All results below come from a machine-learned surrogate that estimates what the named method would give; none is a calculation or measurement. Some random noise has been added.

If ML-r2SCAN is used for S on the Ge sublattice located at the Ge(110)/Ir2Si boundary (remark: an idealized interface), the resulting segregation energy (minimum dopant energy over interface sites minus its energy within the semiconductor) is -2.53 eV.
The entry for N substituting for Ge where ScGa3 meets Ge(110) (remark: an idealized interface) records the ML-r2SCAN dopant segregation energy as -2.00 eV.
According to ML-r2SCAN, the interfacial segregation energy for a single Ta interstitial at an interface site in the TiAl/SiGe(110) stack (remark: an idealized interface) equals -2.0 eV.
In the case of Sn substituting for Si sitting between the CuGa2 film and the Si(111) surface (remark: an idealized interface), the segregation energy (negative when the best interface site is more stable than a site inside the semiconductor) from ML-r2SCAN is -0.7 eV.
